Rough figures, taken from calculations and perturbed at random

1. m-HfO2, Ca on Hf's site next to La on Hf's site: approximate HSE06 (remark: the host may rearrange around Ca_Hf–La_Hf(-1); the host may rearrange around Ca_Hf(0)) energy released by the reaction Ca_Hf(0) + La_Hf(-1) → Ca_Hf–La_Hf(-1) 1.07 eV